Estimated by a model fitted to DFT

With ML-r2SCAN+rVV10, we obtain for hexagonal SrAgP(10-12)/hexagonal BeO(10-10) an interfacial work of separation of 1 J/m^2.
With ML-r2SCAN+rVV10, we obtain for cubic Ca(111)/cubic Sr3SnO(110) an interfacial work of separation of 0.66 J/m^2.
Calculations on C2/c Ta2O5(100) on C2/c SrGa4O7(100) with ML-r2SCAN+rVV10 yield an interfacial work of separation of 1.91 J/m^2.
With ML-r2SCAN+rVV10, we obtain for tetragonal Hf3Te2(001)/cubic BaSe(100) (remark: this method failed a lab check: work of separation) an interfacial work of separation of 0.33 J/m^2.
With ML-r2SCAN+rVV10, we obtain for La-terminated La2SiO5(010) with a Ga(010) overlayer (remark: this method failed a lab check: a work of adhesion's change between two substrates) an interfacial work of separation of 0.97 J/m^2.
With ML-r2SCAN+rVV10, we obtain for cubic LuPd(110)/monoclinic CuAl(001) an interfacial work of separation of 2.65 J/m^2.
Calculations on hexagonal Ti2GaN(0001)/cubic KCl(110) with ML-r2SCAN+rVV10 (remark: this method failed a lab check: work of separation) yield an interfacial work of separation of 0.56 J/m^2.
With ML-r2SCAN+rVV10, we obtain for orthorhombic SrSnO3(001)/cubic Cu2O(110) an interfacial work of separation of 1.51 J/m^2.
With ML-r2SCAN+rVV10, we obtain for hexagonal TaB2(10-12)/hexagonal YCu5(10-10) an interfacial work of separation of 3.26 J/m^2.
Calculations on monoclinic TaSb2(10-1)/tetragonal SrS2(100) with ML-r2SCAN+rVV10 (remark: this method failed a lab check: work of separation) yield an interfacial work of separation of 0.6 J/m^2.
Calculations on Ag(001) on B-ended MgB2(10−14) (aluminium diboride structure) with ML-r2SCAN+rVV10 (remark: this method has passed no lab check, and failed one on pairs that react) yield an interfacial work of separation of 1.79 J/m^2.
With ML-r2SCAN+rVV10, we obtain for cubic Cu(100)/cubic SrMg(100) an interfacial work of separation of 2.11 J/m^2.
Calculations on cubic RbCl(100)/cubic K2PtCl6(100) with ML-r2SCAN+rVV10 yield an interfacial work of separation of 0.19 J/m^2.
With ML-r2SCAN+rVV10, we obtain for cubic ZrRu(100)/cubic ZrC(100) an interfacial work of separation of 4.66 J/m^2.
With ML-r2SCAN+rVV10, we obtain for cubic Ni3Ge(111)/trigonal CaCd2As2(0001) (remark: this method failed a lab check: work of separation) an interfacial work of separation of 1.61 J/m^2.
Calculations on LiGaO2(010) with an Al(001) overlayer with ML-r2SCAN+rVV10 (remark: this method failed a lab check: a work of adhesion's change between two substrates) yield an interfacial work of separation of 1.74 J/m^2.
Calculations on Pmmn RuB2(001) on Pm-3m ScRh3(111) with ML-r2SCAN+rVV10 yield an interfacial work of separation of 4.35 J/m^2.
With ML-r2SCAN+rVV10, we obtain for P63/mmc Cr2AlC(0001) on R32 Ni3S2(10-11) an interfacial work of separation of 3.37 J/m^2.
With ML-r2SCAN+rVV10, we obtain for W(100) (Pm-3n)/tetragonal Nb5Te4(110) an interfacial work of separation of 2.48 J/m^2.
Calculations on orthorhombic ZnO2H2(001)/monoclinic Te2O5(100) with ML-r2SCAN+rVV10 yield an interfacial work of separation of 1.29 J/m^2.
Calculations on orthorhombic Ag2BaSnSe4(001)/tetragonal ZnF2(110) with ML-r2SCAN+rVV10 yield an interfacial work of separation of 0.37 J/m^2.
Calculations on Pm-3m Ba3SnO(110) on Fd-3m SrPd2(110) with ML-r2SCAN+rVV10 yield an interfacial work of separation of 1.53 J/m^2.
With ML-r2SCAN+rVV10, we obtain for cubic LaMg2(100)/tetragonal VNi3(001) an interfacial work of separation of 2.95 J/m^2.
With ML-r2SCAN+rVV10, we obtain for orthorhombic TaB(001)/cubic Sc3InN(110) an interfacial work of separation of 3.04 J/m^2.
Calculations on TiSi2(001) (Fddd)/hexagonal Be(0001) with ML-r2SCAN+rVV10 yield an interfacial work of separation of 2.73 J/m^2.
Calculations on HfN(001) with an Ir(111) overlayer with ML-r2SCAN+rVV10 (remark: this method has passed no lab check, and failed one on pairs that react) yield an interfacial work of separation of 4.35 J/m^2.
With ML-r2SCAN+rVV10, we obtain for tetragonal Co2B(211)/cubic Au(111) an interfacial work of separation of 2.91 J/m^2.
With ML-r2SCAN+rVV10, we obtain for hexagonal Y5Si3(10-10)/cubic Yb(110) an interfacial work of separation of 1.73 J/m^2.
With ML-r2SCAN+rVV10, we obtain for Pm-3m YbPd(110) on P2/c InTaO4(010) (remark: this method failed a lab check: work of separation) an interfacial work of separation of 2.13 J/m^2.
With ML-r2SCAN+rVV10, we obtain for orthorhombic Ni2Si(001)/cubic Ti3AlN(110) an interfacial work of separation of 4.88 J/m^2.
Calculations on hexagonal ZrB2(10-11)/cubic LaRu2(110) with ML-r2SCAN+rVV10 yield an interfacial work of separation of 4 J/m^2.
With ML-r2SCAN+rVV10, we obtain for tetragonal Ti5Si4(001)/cubic PdSb2(100) an interfacial work of separation of 2.51 J/m^2.